YMn2B2 (I4/mmm) / ML-GGA-PBEsol / bulk resistivity at room temperature: 35.0 μΩ·cm
Mg2PdO4 (Imma), (013) surface / ML-r2SCAN+rVV10 / ionization energy: 5.43 eV
VMn2Sb (I4/mmm, no. 139) / ML-r²SCAN / estimated band gap Eg: 0.00 eV
ZrNb6AlZn9Pt6 (Amm2, no. 38), (011) face / ML-r²SCAN / work function: 4.39 eV
B2Se5 (C2/m, no. 12), (010) face / ML-r2SCAN+rVV10 / surface energy per unit area: 0.17 J/m²
NdZr6BP4 (Ama2, no. 40), (110) face / ML-r²SCAN / work function: 3.44 eV
SrYBiSe4 (P2/m, no. 10), (001) face / ML-r2SCAN+rVV10 / surface energy per unit area: 0.50 J/m²
Sc3CuGeS7 (P6_3, no. 173), missing germanium atom (V_{Ge}) / ML-r2SCAN with HSE06 band edges (remark: further charges may be stable) / (+/0) charge transition level above the VBM: 0.99 eV
ScTaO4 (scandium tantalate) (P2/c, no. 13), titanium substitutional on tantalum (Ti_{Ta}) / ML-r2SCAN with HSE06 band edges (remark: further charges may be stable) / (0/-) charge transition level above the VBM: 1.12 eV
LaPt4Ag (F-43m, no. 216), (111) face / ML-r²SCAN / surface energy per unit area: 1.53 J/m²
ZrNi2Si2 on ZnSe(110) / ML-r²SCAN / interface energy: 1.02 J/m²
interface of BiScO3 with CaHfO3, (001) orientation, at the in-plane lattice constant of SrHfO3 / an ML model of a dielectric-dependent hybrid + SOC (remark: this method failed a lab check) / conduction band step from the first layer to the second layer: 2.09 eV
LiP3 (P2_1/m, no. 11) / ML-r2SCAN+rVV10 / effective mass of a hole (m*h): 0.65 m0
HfNb/Al2O3 / ML-r²SCAN (remark: a learned potential made the glass) / unrelaxed Wad: 3.61 J/m²
YCu5/CdTe(110) Schottky contact / ML-r²SCAN / interface energy: 0.13 J/m²
ordered MgSe0.5S0.5 (P-4m2, no. 115) / ML-r2SCAN and r2SCAN+rVV10 / high-frequency dielectric constant ε∞: 4.02
amorphous Ta71As15Sb7P7 / ML-r2SCAN+rVV10 (remark: a learned potential made the glass) / formation energy per atom: -0.20 eV per atom
monolayer ZrSe2 on As(0001) / ML-r2SCAN+rVV10 with HSE06 band edges (remark: this method failed a lab check) / φBn: 0.23 eV
amorphous Ge21Te16Se63 / ML-r2SCAN+rVV10 (remark: a learned potential made the glass) / formation energy per atom: -0.10 eV per atom
Pt4MgF10 (I4/m, no. 87) / ML-r²SCAN / bulk modulus: 61 GPa
interface of InxGa1−xAs (x = 0.1875) with AlxGa1−xSb (x = 0.0625), (001) orientation, at the in-plane lattice constant of InP / ML-HSE06 + SOC (remark: this method failed a lab check) / conduction band step from the first layer to the second layer: 0.76 eV
interface of BaTiO3 with NaSbO3, (001) orientation, at the in-plane lattice constant of NaTa0.5Sb0.5O3 / an ML model of a dielectric-dependent hybrid + SOC (remark: this method failed a lab check) / valence band step from the second layer to the first layer: 1.30 eV
K3LaCl6 (P2_1/c, no. 14) / ML-r2SCAN+rVV10 / average electron effective mass: 44 m0
Sr2Ca5Ni2 (Cmce) / ML-GGA-PBEsol / bulk resistivity at room temperature: 35.3 μΩ·cm
interface of Si1−xGex (x = 0.90625) with Al0.8125Ga0.1875As0.875Sb0.125, (001) orientation, at the in-plane lattice constant of In0.25Ga0.75As / ML-HSE06 + SOC (remark: this method failed a lab check) / conduction band step from the first layer to the second layer: 0.29 eV
CdAl8B14 (P-6m2, no. 187), (11-22) face / ML-r²SCAN / ΔE_O* (r2SCAN): -2.17 eV
BaWO4 (I41/amd), temperature: 300 / ML-r²SCAN / directionally averaged lattice thermal conductivity κl at room temperature for a monoisotopic composition (Peierls–Boltzmann equation, r2SCAN): 3.3 W/mK
C16H26N2O7 (P1) / ML-r²SCAN / estimated band gap Eg: 4.32 eV
SrTiInN (Cmcm, no. 63), neutral missing nitrogen atom (V_{N}), μ_N at the N-rich limit / ML-r²SCAN / energy of formation: 4.33 eV
HgLaSnO4 (Pca21), (100) surface / ML-r²SCAN / ionization energy: 5.69 eV
interface of β-Al0.75In0.5Ga0.75O3 with β-(AlxGa1−x)2O3 (x = 0.375), (001) orientation, at the in-plane lattice constant of β-Al0.75Ga1.25O3 / an ML model of a dielectric-dependent hybrid + SOC (remark: this method failed a lab check) / conduction band step from the first layer to the second layer: 0.70 eV
CaSm2CoO5 (Immm, no. 71), neutral missing oxygen atom (V_{O}), μ_O at the O-rich limit / ML-r2SCAN+U / energy of formation: 5.33 eV